Estimated by a model fitted to DFT

[surrogate HSE06 hybrid DFT] 4H-SiC, S–Pt defect pair (S_C–Pt_Si): pair binding energy for Pt_Si′′ + S_C^× ⇌ (Pt_Si–S_C)′′ (positive means attraction) = 2.71 eV
[ML-estimated HSE06 hybrid DFT] monoclinic HfO2 [P21/c], vacancy of O next to interstitial Mn (remark: shallow levels aren't counted): charge-state transition level (2−/3−) under the CBM = 0.1 eV